Estimates, from a fitted model

For each compound: ML-estimated refractive index; ML-estimated melting point [kelvins]
Li3MnPWO7 1.8, 1345
Sr2Zn2As2S (P63/mmc) 3.1, 1568
SeH8Cl6N2 1.8, 333
Ag2TeW3O12 2.2, 1073
LiGd2Br3O5 2.0, 1211
Nd2SeS2 2.7, 1900
BeCuAs2O7 1.7, 1257
V2ZrH4Se9 2.9, 758
(OH4)2PdCl6 1.7, 354
Rb2CaCl4(H2O)2 1.5, 635
Rb2Co2Se3O12 1.7, 1012
Zn0.986Te0.755Bi0.0052Sb0.2538 3.1, 1333
Sr3Ga2Ge3O12 1.8, 1804
Ba3AlCl3F6 1.6, 1218
ZnEu2F8 1.5, 1232
Nd6S4IN3 2.6, 1854
KCdI3 2.0, 640
KCa2Cl5O8 1.6, 634
Cd8Cu2O3F14 1.7, 1217
europium(III) iodide (EuI3) 2.4, 841
Dy2PbTe2S2O14 1.9, 1190
SrTiFeAs3O12 1.9, 1290
Ba0.94Sr0.06MnO3 2.3, 1809
LiSm0.005Lu0.995F4 1.5, 1155